Cu13In3WS16 [P-43n] by ML-r2SCAN => states at Fermi level with spin-orbit coupling 0.476 per eV per atom
ZrCrCuGa [F-43m] by ML-r2SCAN => bulk over shear modulus 2.80
hexagonal Ac6Te3SeO8 [P-62c] by ML-r2SCAN => hole polaron mass 2.20 m_e
YSc3S4 [Cmmm] by ML-r2SCAN => interband ε2 (2 eV) 1.42
Ti2Pd2InSb [I-42d], at 300 K by ML-r2SCAN => lattice thermal conductivity in 100 nm grains 5.5 W/(m K)
orthorhombic Ga2Hg3Au4Se8 [Ibam] by ML-r2SCAN+rVV10 shifted to the HSE06 gap => onset of direct absorption at 10 per μm 2.45 eV
In2Ge2Te3As3Pt10 [Ima2] by ML-r2SCAN => lowest plasma frequency 1.68 eV
tetragonal NiIrMg6 [I4/mmm] by ML-r2SCAN => interband ε2 (1.5 eV) 22.3
tetragonal TiAlPt2 [P4/nmm] by ML-r2SCAN (remark: probably metallic, and in good metals electrons carry most of the heat) => minimum lattice thermal conductivity 0.89 W/(m K)
tetragonal Dy5Mo2O12 [P4_12_12] by ML-r2SCAN+U (remark: 4f moments left out) => log moment slope with log volume 0.20
orthorhombic Nd3Sc2Au9O21 [Imma] by ML-r2SCAN => cohesive energy with spin-orbit coupling 4.66 eV/atom
HfAl3–CdTe(001) interface by ML-r2SCAN with HSE06 band edges (remark: this method failed a lab check) => hole barrier 0.99 eV
tetragonal Ce2Cu3Zn [P4mm] by ML-r2SCAN => interband ε2 (1 eV) 46.3
rhombohedral CuMnInO3 [R3m] by ML-r2SCAN+U => net moment 0.000 μB per atom
RuIrP [F-43m] by ML-r2SCAN => interband ε2 (1 eV) 14.7
monoclinic CsHf3Al7Bi11Te15 [C2/c] by ML-r2SCAN => vibrational free energy (200 K) -18.8 meV/atom